## As<sub>2</sub>Ga<sub>2</sub>Ge<sub>2</sub>Ir<sub>7</sub>Pt<sub>7</sub> [I4/mmm]
ML-DFT-r2SCAN results
σ<sub>abs</sub>/V for a small spherical nanoparticle in water at λ = 400–700 nm: 10.5 μm²/μm³